Machine-learning estimates, not calculations

InGaZnO$_4$ (IGZO) [P2/m], aluminum–cadmium complex ($\mathrm{Al_{Ga}}$–$\mathrm{Cd_{In}}$), compositionally ordered alloy | ML-predicted HSE06 hybrid DFT (remark: shallow levels aren't counted) | E(0/-1) - E$_{VBM}$ 0.6 eV
zircon-type hafnium silicate, manganese–phosphorus complex ($\mathrm{Mn_{Si}}$–$\mathrm{P_{Si}}$) | ML-estimated HSE06 hybrid DFT (remark: shallow levels aren't counted) | E(0/-1) - E$_{VBM}$ 3.77 eV
3C-SiC [F-43m], Sc on Si's site next to a vacancy of C | ML-HSE06 hybrid DFT (remark: shallow levels aren't counted) | E(+1/0) - E$_{VBM}$ 1.65 eV
m-hafnium oxide, barium–beryllium complex ($\mathrm{Ba_{Hf}}$–$\mathrm{Be_{Hf}}$) | ML-HSE06 hybrid DFT (remark: shallow levels aren't counted) | E(0/-2) - E$_{VBM}$ 1.44 eV
wurtzite GaN [P63mc], vacancy of Ga next to a vacancy of Ga | ML-estimated HSE06 hybrid DFT (remark: shallow levels aren't counted) | E(-2/-3) - E$_{VBM}$ 2.5 eV